Estimated by a model fitted to DFT

compound  space group  system  functional  result
GeO2  P3121  interstitial tungsten diffusion, α-quartz, charge +4  surrogate HSE06  migration barrier 1.61 eV
La2O3  -  Te_O-V_O pair, q = +2, hexagonal  surrogate r2SCAN  kinetic barrier to long-range diffusion 2.11 eV
GaP  F-43m  As(i) carrying total charge -1, zinc-blende  estimated r2SCAN  energy barrier for diffusion (excluding formation) 0.92 eV
monoclinic ZrO2  -  interstitial Re atom with charge +1  ML-predicted r2SCAN  migration barrier 3.17 eV
ZrSiO4  I41/amd  migration of interstitial Br, zircon-type, charge -1  estimated HSE06  hopping barrier for long-range diffusion 0.15 eV
silicon  -  substitutional Sn on the Si sublattice diffusing with a Si vacancy carrying total charge -2  ML-estimated HSE06  rate-limiting migration barrier 1.64 eV
SiC  P63mc  Ta in interstitial configuration in the +2 charge state, 4H  estimated HSE06  migration barrier 2.18 eV
CaF2  -  Sb(i) [+1], fluorite-type  ML-predicted HSE06  kinetic barrier to long-range diffusion 1.1 eV
Y3Al5O12  Ia-3d  interstitial Sn atoms in the +2 charge state, garnet  estimated r2SCAN  activation energy for migration 1.17 eV
ZnS  F-43m, cubic  interstitial vanadium diffusion, zinc-blende, +2 charge state  ML-r2SCAN  migration barrier 1.25 eV
InP  F-43m  W in interstitial configuration in the +1 charge state, zinc-blende  estimated r2SCAN  migration barrier 1.07 eV